Estimated by a model fitted to DFT

We ran surrogate HSE06 on a fluorine–niobium defect pair (F$_\text{O}$–Nb$_\text{Hf}$) in monoclinic HfO$_2$ (P2$_1$/c, No. 14) (remark: shallow levels aren't counted) and found that its transition level ε(2+/1+) measured down from the CBM is 2.3 eV. When a calcium–oxygen defect pair (Ca$_\text{C}$–O$_\text{i}$) in 4H-SiC is calculated with estimated HSE06 (remark: shallow levels aren't counted), the transition level ε(0/1-) measured down from the CBM is 1.04 eV. When I on O's site next to a vacancy of Hf in HfSiO4 (I41/amd) is calculated with estimated HSE06 (remark: shallow levels aren't counted), the transition level ε(1+/1-) measured down from the CBM is 5.32 eV. When a sodium–tin defect pair (Na$_\text{Y}$–Sn$_\text{Y}$) in cubic Y$_2$O$_3$ is calculated with ML-estimated HSE06 (remark: shallow levels aren't counted), the transition level ε(1-/3-) measured down from the CBM is 1.21 eV. We ran ML-HSE06 on a vacancy–chlorine defect pair (V$_\text{Be}$–Cl$_\text{i}$) in wurtzite BeO (remark: shallow levels aren't counted) and found that its transition level ε(1+/0) measured down from the CBM is 8.1 eV. We ran ML-predicted HSE06 on Ga on O's site next to Ge on Ti's site in anatase TiO2 (I41/amd) (remark: shallow levels aren't counted) and found that its transition level ε(0/1-) measured down from the CBM is 0.64 eV. We ran ML-estimated HSE06 on As on Zr's site next to In on Zr's site in monoclinic ZrO2 (P21/c) (remark: shallow levels aren't counted) and found that its transition level ε(0/2-) measured down from the CBM is 1.86 eV. We ran surrogate HSE06 on In on Zr's site next to Zn on Hf's site in HfZrO4 (Pc) (an ordered alloy) (remark: shallow levels aren't counted) and found that its transition level ε(1-/3-) measured down from the CBM is 4.15 eV. We ran surrogate HSE06 on S on N's site next to Ta on Al's site in wurtzite AlN (P63mc) (remark: shallow levels aren't counted) and found that its transition level ε(3+/2+) measured down from the CBM is 2.93 eV. We ran ML-estimated HSE06 on a magnesium–strontium defect pair (Mg$_\text{In}$–Sr$_\text{In}$) in bixbyite In$_2$O$_3$ (remark: shallow levels aren't counted) and found that its transition level ε(0/1-) measured down from the CBM is 1.39 eV. When a fluorine–iron defect pair (F$_\text{i}$–Fe$_\text{i}$) in c-Si is calculated with ML-predicted HSE06 (remark: shallow levels aren't counted), the transition level ε(1+/0) measured down from the CBM is 0.81 eV. We ran ML-predicted HSE06 on a scandium–carbon defect pair (Sc$_\text{Ga}$–C$_\text{i}$) in wurtzite GaN (P6$_3$mc, No. 186) (remark: shallow levels aren't counted) and found that its transition level ε(2+/1+) measured down from the CBM is 2.07 eV. We ran estimated HSE06 on a copper–lithium defect pair (Cu$_\text{i}$–Li$_\text{i}$) in alpha-quartz SiO$_2$ (remark: shallow levels aren't counted) and found that its transition level ε(3+/2+) measured down from the CBM is 6.89 eV. We ran estimated HSE06 on a silicon–copper defect pair (Si$_\text{C}$–Cu$_\text{i}$) in cubic diamond (C) (remark: shallow levels aren't counted) and found that its transition level ε(1+/0) measured down from the CBM is 1.95 eV.